ML-r2SCAN+rVV10 gives Sb<sub>5</sub>S<sub>3</sub> (space group Pnma, No. 62) a K<sub>0</sub> of 24.3 GPa.

ML-r2SCAN+rVV10 gives a-As<sub>0.29</sub>Se<sub>0.67</sub>S<sub>0.04</sub> (remark: a learned potential made the glass) a formation energy of 0.01 eV atom⁻¹.